# Output of a DFT surrogate for real and hypothetical materials

Calculations on the Na_Mg defect in alpha-magnesium orthogermanate with ML-r2SCAN with HSE06 band edges (remark: further charges may be stable) yield a transition level ε(0/-1) measured from the VBM of 1.73 eV. With ML-DFT-HSE06, we obtain for the Li_Cd defect in tetragonal MgCdZn2Te4 (magnesium cadmium zinc telluride) (I-42m) (remark: further charges may be stable) a transition level ε(0/-1) measured from the VBM of 0.09 eV. With ML-DD-RSH-CAM, we obtain for the V_As defect in monoclinic Be2Sn2As3Sb (C2) (remark: further charges may be stable) a transition level ε(0/-1) measured from the VBM of 0.53 eV. With ML-DFT-HSE06, we obtain for the Be_Zn defect in orthorhombic BeZnP4 (beryllium zinc phosphide) (P212121) (remark: further charges may be stable) a transition level ε(0/-1) measured from the VBM of 1.90 eV. Calculations on the V_Sc defect in monoclinic Ag3InSc2Se6 (silver indium scandium selenide) (C2/m) with ML-r2SCAN+rVV10 with HSE06 band edges (remark: further charges may be stable) yield a transition level ε(0/-1) measured from the VBM of 0.02 eV. With ML-DFT-HSE06, we obtain for the Al_Ge defect in tetragonal calcium orthogermanate (Ca2GeO4) (I4/mmm) (remark: further charges may be stable) a transition level ε(0/-1) measured from the VBM of 0.57 eV. With ML-DFT-HSE06, we obtain for the Co_Zr defect in monoclinic Zr2SeS3 (C2/m) (remark: further charges may be stable) a transition level ε(0/-1) measured from the VBM of 0.31 eV. With ML-DFT-HSE06, we obtain for Co on Ga's site in Cu2Ga2Te3S (C2) (remark: further charges may be stable) a transition level ε(0/-1) measured from the VBM of 0.00 eV. With ML-DFT-HSE06, we obtain for the As_O defect in tetragonal lanthanum vanadate (LaVO4) (I41/amd) (remark: further charges may be stable) a transition level ε(0/-1) measured from the VBM of 3.23 eV. Calculations on interstitial H in ZnZrTa2O8 (P2) with ML-DFT-HSE06 (remark: further charges may be stable) yield a transition level ε(0/-1) measured from the VBM of 4.73 eV. With ML-DFT-HSE06, we obtain for the N_Te defect in rhombohedral Ge8Te7Se (R3m) (remark: further charges may be stable) a transition level ε(0/-1) measured from the VBM of 0.00 eV. With ML-DFT-HSE06, we obtain for the Ta_i defect in columbite cadmium metatantalate (remark: further charges may be stable) a transition level ε(0/-1) measured from the VBM of 4.60 eV. With ML-r2SCAN with HSE06 band edges, we obtain for the Li_Ca defect in cubic Ca6HfO8 (calcium hafnium oxide) (Fm-3m) (remark: further charges may be stable) a transition level ε(0/-1) measured from the VBM of 1.12 eV. With ML-r2SCAN+rVV10 with HSE06 band edges, we obtain for Fe on Ge's site in Ge2SSe (R3m) (remark: further charges may be stable) a transition level ε(0/-1) measured from the VBM of 0.49 eV. With ML-DD-RSH-CAM, we obtain for the Li_Sr defect in monoclinic strontium metaniobate (SrNb2O6) (P21/c) (remark: further charges may be stable) a transition level ε(0/-1) measured from the VBM of 1.99 eV. Calculations on the Rb_O defect in triclinic Hf8O15 (hafnium oxide) (P1) with ML-DD-RSH-CAM (remark: further charges may be stable) yield a transition level ε(0/-1) measured from the VBM of 1.58 eV. With ML-DFT-HSE06, we obtain for the Rh_O defect in orthorhombic MgZn2O3 (magnesium zinc oxide) (Imm2) (remark: further charges may be stable) a transition level ε(0/-1) measured from the VBM of 2.69 eV. Calculations on Cl on S's site in AuPS4 (P-1) with ML-r2SCAN+rVV10 with HSE06 band edges (remark: further charges may be stable) yield a transition level ε(0/-1) measured from the VBM of 1.41 eV. With ML-DFT-HSE06, we obtain for the V_Sc defect in tetragonal Sr2Be3Sc2B2O11 (I-4m2) (remark: further charges may be stable) a transition level ε(0/-1) measured from the VBM of 1.08 eV. Calculations on the Ta_W defect in monoclinic zinc tungstate (ZnWO4) (P2/c) with ML-DFT-HSE06 (remark: further charges may be stable) yield a transition level ε(0/-1) measured from the VBM of 0.77 eV. Calculations on the Al_Ti defect in monoclinic Cs2TiSe4 (cesium titanium selenide) (C2/m) with ML-DFT-HSE06 (remark: further charges may be stable) yield a transition level ε(0/-1) measured from the VBM of 0.78 eV. With ML-r2SCAN with HSE06 band edges, we obtain for the Ca_Te defect in rhombohedral BiAsTeSeS (R3m) (remark: further charges may be stable) a transition level ε(0/-1) measured from the VBM of 0.27 eV. With ML-r2SCAN+rVV10 with HSE06 band edges, we obtain for the As_Se defect in tetragonal BiAl2Se4 (bismuth aluminum selenide) (P4/nnc) (remark: further charges may be stable) a transition level ε(0/-1) measured from the VBM of 0.83 eV. With ML-r2SCAN with HSE06 band edges, we obtain for the Cu_Zn defect in cubic zinc(II) sulfide (ZnS) (F-43m) (remark: further charges may be stable) a transition level ε(0/-1) measured from the VBM of 1.31 eV. Calculations on the Pd_Zr defect in orthorhombic Sr3ZrF10 (strontium zirconium fluoride) (Cmcm) with ML-DFT-HSE06 (remark: further charges may be stable) yield a transition level ε(0/-1) measured from the VBM of 3.33 eV. Calculations on the N_O defect in rhombohedral TiNb3O6 (titanium niobium oxide) (R-3) with ML-r2SCAN with HSE06 band edges (remark: further charges may be stable) yield a transition level ε(0/-1) measured from the VBM of 0.25 eV. Calculations on Te on Cd's site in CdZnTe2 (I-42d) with ML-DD-RSH-CAM (remark: further charges may be stable) yield a transition level ε(0/-1) measured from the VBM of 1.61 eV. Calculations on the N_O defect in rhombohedral Zn2OSe (R3m) with ML-DFT-HSE06 (remark: further charges may be stable) yield a transition level ε(0/-1) measured from the VBM of 0.29 eV. Calculations on the Be_B defect in dolomite-type MgSn(BO3)2 with ML-r2SCAN with HSE06 band edges (remark: further charges may be stable) yield a transition level ε(0/-1) measured from the VBM of 1.93 eV. With ML-r2SCAN with HSE06 band edges, we obtain for the Zr_Ac defect in orthorhombic AcInO3 (actinium indium oxide) (Pbam) (remark: further charges may be stable) a transition level ε(0/-1) measured from the VBM of 3.94 eV. Calculations on the C_Sb defect in rhombohedral Ga4AlSb5 (gallium aluminum antimonide) (R3m) with ML-r2SCAN+rVV10 with HSE06 band edges (remark: further charges may be stable) yield a transition level ε(0/-1) measured from the VBM of 0.03 eV. Calculations on the Al_Sn defect in trigonal YSnSbO6 (P-31c) with ML-DFT-HSE06 (remark: further charges may be stable) yield a transition level ε(0/-1) measured from the VBM of 1.02 eV.